{"compound": "ZrSiTe/1L ZrS3 contact", "method": "ML-r2SCAN+rVV10", "Wad (unrelaxed) [J/m²]": 0.28}
{"compound": "Au (111)/1L MoSSe (S side down) contact", "method": "ML-r2SCAN+rVV10", "Wad (unrelaxed) [J/m²]": 0.64}
{"compound": "Cu (110)/1L GeSe contact", "method": "ML-r2SCAN+rVV10", "Wad (unrelaxed) [J/m²]": 1.83}
{"compound": "Pt3Sn (111)/1L MoSi2N4 contact", "method": "ML-r2SCAN+rVV10", "Wad (unrelaxed) [J/m²]": 0.47}
{"compound": "NiAl (110)/1L GaSe contact", "method": "ML-r2SCAN+rVV10", "Wad (unrelaxed) [J/m²]": 0.32}
{"compound": "monolayer SnO on Cu(100)", "method": "ML-r2SCAN+rVV10", "Wad (unrelaxed) [J/m²]": 1.24}
{"compound": "In (101)/1L BiOBr contact", "method": "ML-r2SCAN+rVV10", "Wad (unrelaxed) [J/m²]": 0.31}
{"compound": "Sc (0001)/1L Bi2Te3 contact", "method": "ML-r2SCAN+rVV10", "Wad (unrelaxed) [J/m²]": 3.70}
{"compound": "Ga (010)/1L MoSSe (S side down) contact", "method": "ML-r2SCAN+rVV10", "Wad (unrelaxed) [J/m²]": 0.52}
{"compound": "monolayer α-In2Se3 (tetrahedral In down) on Ag(111)", "method": "ML-r2SCAN+rVV10", "Wad (unrelaxed) [J/m²]": 0.55}
{"compound": "Cu (100)/1L GaS contact", "method": "ML-r2SCAN+rVV10", "Wad (unrelaxed) [J/m²]": 0.71}
{"compound": "Re (0001)/1L SnO contact", "method": "ML-r2SCAN+rVV10", "Wad (unrelaxed) [J/m²]": 1.65}
{"compound": "Bi (01-12)/1L Bi2Se3 contact", "method": "ML-r2SCAN+rVV10", "Wad (unrelaxed) [J/m²]": 0.35}
{"compound": "VS2/1L MoS2 contact", "method": "ML-r2SCAN+rVV10", "Wad (unrelaxed) [J/m²]": 0.33}
{"compound": "Ag (100)/1L WSi2N4 contact", "method": "ML-r2SCAN+rVV10", "Wad (unrelaxed) [J/m²]": 0.43}
{"compound": "NiSi2 (111)/1L PtS2 contact", "method": "ML-r2SCAN+rVV10", "Wad (unrelaxed) [J/m²]": 0.73}
{"compound": "Ag (100)/1L SnSe contact", "method": "ML-r2SCAN+rVV10", "Wad (unrelaxed) [J/m²]": 0.89}
{"compound": "Sn (101)/1L SnSe2 contact", "method": "ML-r2SCAN+rVV10", "Wad (unrelaxed) [J/m²]": 0.87}
{"compound": "Ru (0001)/1L SnS2 contact", "method": "ML-r2SCAN+rVV10", "Wad (unrelaxed) [J/m²]": 6.29}
{"compound": "Cd (10-10)/1L ZrS3 contact", "method": "ML-r2SCAN+rVV10", "Wad (unrelaxed) [J/m²]": 0.40}
{"compound": "Cr (110)/1L phosphorene contact", "method": "ML-r2SCAN+rVV10", "Wad (unrelaxed) [J/m²]": 5.05}
{"compound": "TaC (100)/1L PbI2 contact", "method": "ML-r2SCAN+rVV10", "Wad (unrelaxed) [J/m²]": 0.36}
{"compound": "Ru (10-11)/1L Bi2Se3 contact", "method": "ML-r2SCAN+rVV10", "Wad (unrelaxed) [J/m²]": 4.14}
{"compound": "ZrSiS/1L WSe2 contact", "method": "ML-r2SCAN+rVV10", "Wad (unrelaxed) [J/m²]": 0.31}
{"compound": "Ta2Se/1L GaTe contact", "method": "ML-r2SCAN+rVV10", "Wad (unrelaxed) [J/m²]": 0.27}
{"compound": "monolayer α-In2Se3 (tetrahedral In down) on Pd(111)", "method": "ML-r2SCAN+rVV10", "Wad (unrelaxed) [J/m²]": 1.19}
{"compound": "Cr (100)/1L PtS2 contact", "method": "ML-r2SCAN+rVV10", "Wad (unrelaxed) [J/m²]": 5.23}
{"compound": "TiC (100)/1L GeSe contact", "method": "ML-r2SCAN+rVV10", "Wad (unrelaxed) [J/m²]": 0.90}
{"compound": "monolayer GaS on V(110)", "method": "ML-r2SCAN+rVV10", "Wad (unrelaxed) [J/m²]": 4.53}
{"compound": "Cu (110)/1L TiS3 contact", "method": "ML-r2SCAN+rVV10", "Wad (unrelaxed) [J/m²]": 1.51}
{"compound": "monolayer SnO on Zr(10-10)", "method": "ML-r2SCAN+rVV10", "Wad (unrelaxed) [J/m²]": 2.22}
{"compound": "WSi2 (110)/1L ZrS2 contact", "method": "ML-r2SCAN+rVV10", "Wad (unrelaxed) [J/m²]": 1.03}